At the ML-HSE06 + SOC level, an In₀.₀₆₂₅Ga₀.₉₃₇₅As₀.₆₈₇₅P₀.₃₁₂₅/Al₀.₆₂₅Ga₀.₃₇₅P heterostructure, strained to GaAs (001) shows an estimated E_g(Al₀.₆₂₅Ga₀.₃₇₅P) of 1.82 eV.
According to ML-HSE06 + SOC, a CdS₀.₃₇₅Se₀.₆₂₅/In₀.₃₇₅Al₀.₆₂₅As₀.₄₃₇₅Sb₀.₅₆₂₅ heterostructure, strained to InAs₀.₈₇₅P₀.₁₂₅ (001) has an estimated E_g(In₀.₃₇₅Al₀.₆₂₅As₀.₄₃₇₅Sb₀.₅₆₂₅) of 1.24 eV.